Learned estimates of DFT results (not calculations).

RbTlAu2S2 (space group Amm2) / ML-hybrid DFT (HSE06) / estimated band gap: 2.00 eV